compound, functional, remark, work per unit area to separate the interface without relaxation [J/m^2]
Ca3Ta on amorphous Al2O3, ML-r²SCAN, a learned potential made the glass, 2.8